Bi₃PtTi₂O₁₁ (space group P1̄), neutral v_O center; ML-DFT (r2SCAN); change of the net moment by a vacancy -0.009 μB
Ti₂Mo₂Ru (space group R3̄m); ML-DFT (r2SCAN); volume 15.2 Å³/atom
V2TeO8 (space group C2); ML-DFT (r2SCAN); r2SCAN gap without the coupling 2.29 eV
BaMgSn₂ (space group Pnma); ML-DFT (r2SCAN); interband ε2 (5 eV) 5.07
LaAc₂NpO₈ (space group P2/m); ML-r2SCAN+SOC; valence spin splitting coefficient α 0.0000 eV Å
Mg₆Pt₅Sr (space group Cmmm); ML-DFT (r2SCAN); interband ε2 (2 eV) 14.6
Sc₃FePt₄ (space group I4/mmm); ML-DFT (r2SCAN); plasmonic quality −ε1/ε2 at 633 nm 0.51
gallium sesquisulfide (space group I4₁md); ML-r2SCAN+rVV10; longitudinal sound speed 4.33 km/s
CoAs₂O₆ (space group P3̄1m), at 300 K; ML-DFT (r2SCAN); median speed (heat carriers) 3.92 km/s
GdVO₃ (space group Pnma); ML-r2SCAN+U; vibrational free energy (600 K) -51 meV/atom
CH4NaO7P2Y (space group P21/c); ML-r2SCAN+rVV10; gap slope with pressure 95 meV/GPa
TiMgRuGa (space group F4̄3m); ML-r2SCAN+rVV10; density 6.74 g/cm³
Zr₂Bi₂Te₂As (space group P4/m); ML-DFT (r2SCAN); absorption of a small sphere in water (400 to 700 nm) 11.8 μm²/μm³
Ca8Cu2In (space group C2/m); ML-DFT (r2SCAN); rms Fermi velocity 3.28 ×10⁵ m/s
bcc sodium(100)/C15 YNi₂(100) stack; ML-r2SCAN+rVV10; contact potential -1.33 eV
Sr₂NpPuO₆ (space group P2₁/c); ML-r2SCAN shifted to the HSE06 gap; estimated onset above band gap 0.153 eV
SrCaMgAsP (space group Cmc2₁); ML-DFT (r2SCAN); hole Frohlich coupling 1.16
Pb₃MgSe₄ (space group R3̄m), v_Se center, in the growth that favours it most; ML-r2SCAN+rVV10 with HSE06 band edges (remark: further charges may be stable); formation energy with Fermi level at valence band top (charge +2) 0.50 eV
SbCoO₃ (space group Pnma); ML-PBEsol+U; strongest infrared line 393 cm-1
ordered Ga₀.₅Al₀.₅Sb (space group P4̄m2), Ti_Al center; ML-hybrid DFT (HSE06) (remark: further charges may be stable); transition level below conduction band (+1/0) 0.90 eV
MgPd4Sn (space group C2/m); ML-DFT (r2SCAN); sunlight absorbed by an opaque piece 31.8 %
EuGaAlTe₄ (space group P4/nbm); ML-r2SCAN+rVV10; electron mass (in the ab plane) 0.34 m_e
RuMnGa₂O₆ (space group R3); ML-r2SCAN+U and HSE06; largest shear thickness coupling k2 4.2 %
orthorhombic molybdenum trioxide (100)/tetragonal copper gallium sulfide (110) stack; ML-r2SCAN+rVV10; interface dipole 1.13 eV